Estimates, from a fitted model

Each compound, then its ML-estimated elastic stiffness constant C11 [gigapascals]
Cd3Rb6KCl13 is 34
HoV0.95P0.05O4 is 250
Ni2Ga4TlDy2 is 160
Ag3Cu is 130
Ru3Rh10Y3B2 (P6/mmm) is 310
VScRu is 220
Br13Cs4PPd2 is 18
Co0.74Fe0.18Mg0.0768Ba0.0032Ga1.99Te4 is 55